All values below are estimates from a machine-learned model of what the named method would give, not calculations or measurements. Some random noise has been added.

Applied to the defect in Si made by adding Zr at an interstitial site to the vacancy-centred ZnV cluster, surrogate HSE06 gives the interstitial detachment energy (cost of moving the added interstitial far from the cluster, all species neutral) as 3.51 eV.
According to surrogate HSE06, the pairwise binding energy for the Cl_O substitutional defect and the Sb-on-Ge substitution in adjacent positions in the GeO2 (P3121) lattice (remark: all defects neutral) equals about 1.3 eV.
Result for one Sn atom in place of a host Si atom at the interface that Si(110) forms with TaC (remark: an idealized interface), surrogate r2SCAN level, solute segregation energy (energy with the dopant at its preferred interface site less that with it in the semiconductor): -0.5 eV.
The short answer is that the surrogate r2SCAN work of separation (relaxed, with the impurity staying on whichever surface gives the lower energy) for W(110) deposited over 0.61 ML of B on TiSi-ended Ti5Si3(10-11) (Mn5Si3 structure) (remark: not checked against measurements) is 4.59 J/m2.
